Learned estimates of DFT results for materials that may not exist (not simulated directly).

When the As(01-12)/1L PtSe2 junction is calculated with ML-r2SCAN+rVV10 with HSE06 band edges (remark: this method failed a lab check), the n-type barrier height is 0.6 eV.